Output of a DFT surrogate (not first-principles results).

Cr2IrB6 (P-6m2) | ML-DFT-r2SCAN | C_abs/V of a small sphere in water (700–1350 nm) 5.14 μm²/μm³
Ni8As (No. 8) | ML-DFT-r2SCAN | C_abs/V of a small sphere in water (700–1350 nm) 3.56 μm²/μm³
Mg7Sc6Al3PdRu2 (No. 129) | ML-DFT-r2SCAN | C_abs/V of a small sphere in water (700–1350 nm) 4.62 μm²/μm³
Ba5Zn9GaCu9Rh (Pnma) | ML-DFT-r2SCAN | C_abs/V of a small sphere in water (700–1350 nm) 4.68 μm²/μm³
CuAl2B2 (No. 127) | ML-DFT-r2SCAN | C_abs/V of a small sphere in water (700–1350 nm) 5.70 μm²/μm³
Sc4ZnCu2Ag (No. 166) | ML-DFT-r2SCAN | C_abs/V of a small sphere in water (700–1350 nm) 11.2 μm²/μm³
Ca2Y3Al2Ag2Pd12 (No. 65) | ML-DFT-r2SCAN | C_abs/V of a small sphere in water (700–1350 nm) 5.83 μm²/μm³
Ba2Pd7Pt3 (P2/m) | ML-DFT-r2SCAN | C_abs/V of a small sphere in water (700–1350 nm) 4.76 μm²/μm³
La5Al2Ag (C2/m) | ML-DFT-r2SCAN | C_abs/V of a small sphere in water (700–1350 nm) 4.23 μm²/μm³
CrZn7 (Fm-3m) | ML-DFT-r2SCAN | C_abs/V of a small sphere in water (700–1350 nm) 2.60 μm²/μm³
La10Sc6Al8Co9Ge12Pd5 (C2/m) | ML-DFT-r2SCAN | C_abs/V of a small sphere in water (700–1350 nm) 4.79 μm²/μm³
Sr2AgSn4Sb3 (No. 115) | ML-DFT-r2SCAN | C_abs/V of a small sphere in water (700–1350 nm) 5.01 μm²/μm³
Nb5Hf3N8 (No. 166) | ML-DFT-r2SCAN | C_abs/V of a small sphere in water (700–1350 nm) 1.10 μm²/μm³
BaAu2SnSb (No. 119) | ML-r2SCAN+rVV10 | C_abs/V of a small sphere in water (700–1350 nm) 5.74 μm²/μm³
LaBiTe (I4/mmm) | ML-r2SCAN+rVV10 | C_abs/V of a small sphere in water (700–1350 nm) 8.9 μm²/μm³
Ge2MgGa7 (No. 217) | ML-DFT-r2SCAN | C_abs/V of a small sphere in water (700–1350 nm) 1.67 μm²/μm³